Output of a DFT surrogate for known or invented materials (not calculations).

Formula, Symmetry, System, Functional, Remark, Result
monoclinic GdHg2Ga, P2/m, -, ML-r2SCAN, -, plasma frequency 4.0 eV
orthorhombic Sc12Zn9Cu11Ag3Pt, Cmmm, -, ML-r2SCAN, -, shear modulus 40 GPa
orthorhombic K2RuONAt5, Pnma, "K vacancy hopping, ion charge: 1, path: the easiest", ML-HSE06 on a learned potential's paths, -, migration barrier 0.6 eV
tetragonal Ba3SiO5(001)/PbFCl-type NdOCl(001) junction, -, -, ML-r²SCAN+rVV10, this method failed a lab check, work of separation 0.7 J/m²
hexagonal PtTe, P63/mmc, -, ML-r2SCAN, without LO-TO splitting, top optical phonon 160 cm⁻¹
monoclinic Sc2RuAuSn2, P21/m, -, ML-r²SCAN+rVV10, -, energy of formation -0.6 eV per atom
GaSnZnOx glass (Ga:Sn:Zn = 53:36:11), -, -, ML-r²SCAN+rVV10, a learned potential made the glass, density 5.9 g/cm³
"I4/mmm Ba3In2O6(001) on R-3m BaSiF6(10-10), fit 2", -, -, ML-r²SCAN+rVV10, this method failed a lab check, work of separation 0.5 J/m²